formula & space group & theory & remark & result \\
\hline
amorphous Sn50In27Ge23 oxide & - & ML-r2SCAN+rVV10 & a learned potential made the glass & formation energy -1.74 eV/atom \\
P42/mnm TaO2(100) on R-3c Fe2O3(01-12) & - & ML-r2SCAN+rVV10 with HSE06 band edges & this method failed a lab check & electron barrier 0.87 eV \\
I4/mmm Sm2O2Te (103)/I4/mmm Ba2ZrO4 (001) stack & - & ML-r2SCAN+rVV10 with HSE06 band edges & 4f levels left out & valence offset (film less substrate) 2.55 eV \\
Gd2AuZn5 & Cmcm & ML-r2SCAN & - & plasma frequency 3.32 eV \\